A machine-learned model estimated all of the following values to approximate the stated functional; they are not calculations or measurements. Some random noise has been added.

The ML-predicted r2SCAN meta-GGA number for the work of adhesion (energy per area to part the interface into relaxed surfaces, leaving the impurity where the energy is lower) of an interface holding fluorine at 10.1 atoms per nm² between In(101) and MgF2(110) (rutile structure) (remark: not checked against measurements) is 0.70 J m-2.
At the ML-predicted r2SCAN+rVV10 level, the relaxed work of adhesion for an overlayer of Zn(0001) on LaScO3(100) (orthorhombic perovskite structure) with fluorine at 1/2 monolayer coverage at the buried interface (remark: this method failed a lab check: a work of adhesion's change between two substrates) is about 1.91 J m-2.
In this work, the relaxed separation energy per unit area for the Ru(0001)/C-ended WC(0001) (tungsten carbide structure) boundary decorated with 9.6 atoms/nm² of carbon (remark: this method has passed no lab check, and failed one on pairs that react) at the ML-predicted r2SCAN+rVV10 level is 3.36 J m-2.
For the Na(110)/B-ended ZrB2(0001) (aluminium diboride structure) boundary decorated with an amount of boron equivalent to 1/3 ML (remark: not checked against measurements), we find the ML-predicted r2SCAN meta-GGA relaxed work of separation (cost per unit area of detaching the film, with the impurity on the more favourable face) to be about 1.4 J m-2.
In ML-predicted r2SCAN+rVV10, the relaxed separation work associated with an interface holding titanium at a coverage of 0.92 ML between Pd(001) and C-ended WC(0001) (tungsten carbide structure) (remark: this method has passed no lab check, and failed one on pairs that react) is about 5.0 J m-2.
The short answer is that the ML-predicted r2SCAN+rVV10 film-substrate work of separation (including relaxation, with the impurity remaining on the surface where it is more stable) for an overlayer of TiN(001) on ThO2(110) (fluorite structure) with boron at a coverage of 0.19 ML at the buried interface (remark: this method failed a lab check: a work of adhesion's change between two substrates) is 1.2 J m-2.
The entry for the In(101)/C-ended W2C(110) (ζ-Fe2N structure) stack with 6.3 boron atoms per square nanometre between the layers (remark: this method has passed no lab check, and failed one on pairs that react) records the ML-predicted r2SCAN+rVV10 relaxed adhesion energy (work per area to split the interface, minimized over which surface keeps the impurity) as about 1.3 J m-2.
For a layer of Au(001) on a substrate of TiN(001) (rock salt structure) with 3.7 atoms of fluorine per square nanometre sandwiched between them (remark: this method has passed no lab check, and failed one on pairs that react), the ML-predicted r2SCAN+rVV10 relaxed work of separation (impurity left on the energetically preferred surface) is about 0.6 J m-2.
For the Pd(111)/Hf-ended SrHfO3(101) (orthorhombic perovskite structure) interface after the addition of chlorine at 3.0 atoms per nm² (remark: not checked against measurements), the ML-predicted r2SCAN meta-GGA relaxed work of separation is 0.3 J m-2.
Here the relaxed interfacial work of separation for an interface holding zirconium at an areal density of 3.5 nm^-2 between Cu(111) and MoO3(100) (molybdite structure) (remark: not checked against measurements) is given by ML-predicted r2SCAN meta-GGA as 0.85 J m-2.
For W(110) bonded to NbO(110) (niobium monoxide structure) with a sheet density of 3.0e14 chlorine atoms per cm² in between (remark: not checked against measurements), we find the ML-predicted r2SCAN meta-GGA relaxed work of separation to be 1.4 J m-2.
